# A fitted model's guesses

amorphous Si66Sc34 oxide by ML-r2SCAN (remark: a learned potential made the glass) → formation energy -3.1 eV/atom
Y12MgNi6 in P-1 by ML-r2SCAN → bare plasma frequency ω_pl 1.6 eV
tetragonal Pd9RhSc2 in P4/mmm, tetragonal by ML-r2SCAN → bare plasma frequency ω_pl 3.5 eV
brucite-type CdO2H2, (10-10) face, from the bulk band edges by ML-HSE06 → ionization energy 6.6 eV